C2SO4F4 (P21/c, no. 14), F_i
functional: ML-r²SCAN with HSE06 band edges
remark: further charges may be stable
(0/-) thermodynamic transition level above the valence band edge: 3.3 eV

SrCN2 (R-3m), Fe on Sr's site
functional: ML-r²SCAN with HSE06 band edges
remark: further charges may be stable
(0/-) thermodynamic transition level above the valence band edge: 3.5 eV